Al3O6Sc (P-1, no. 2), (211) surface by ML-r²SCAN -> VBM depth below vacuum 6.97 eV
Zn3AgMoAs2PdO13 (P21), (301) surface by ML-r²SCAN -> VBM depth below vacuum 6.43 eV
Na3O4V (Pmn21, no. 31), (010) surface by ML-PBEsol -> VBM depth below vacuum 5.04 eV
Al2O6W (P-31m, no. 162), (0001) surface by ML-r²SCAN -> VBM depth below vacuum 8.72 eV
B2S5Ti (Pbcn, no. 60), (111) surface by ML-r²SCAN -> VBM depth below vacuum 6.17 eV
BaGeS2 (P21/c, no. 14), (010) surface by ML-r²SCAN -> VBM depth below vacuum 4.10 eV
AsK2SbZn2 (P-6m2, no. 187), (10-10) surface by ML-r²SCAN -> VBM depth below vacuum 2.93 eV
CaClO2Sb (P21/m, no. 11), (100) surface by ML-r2SCAN+rVV10 -> VBM depth below vacuum 6.57 eV
Cu4CoGe2S7 (Cc), (010) surface by ML-r²SCAN -> VBM depth below vacuum 5.35 eV
Mg2SiO4 (I-42d), (110) surface by ML-r2SCAN+rVV10 -> VBM depth below vacuum 7.39 eV
CeTh3O8 (C2/m), (20-1) surface by ML-r²SCAN -> VBM depth below vacuum 6.25 eV
ordered AlAs0.5P0.5 (P-4m2, no. 115), (112) surface by ML-r²SCAN -> VBM depth below vacuum 5.77 eV
AsS6Tl5 (P-1, no. 2), (2-21) surface by ML-r²SCAN -> VBM depth below vacuum 5.05 eV
O5S2 (P21/c, no. 14), (100) surface by ML-r2SCAN+rVV10 -> VBM depth below vacuum 8.62 eV
BeGa2Se4 (I-4, no. 82), (100) surface by ML-r²SCAN -> VBM depth below vacuum 5.99 eV
CsBa2Hg5RhF18 (P312), (0001) surface by ML-r²SCAN -> VBM depth below vacuum 5.38 eV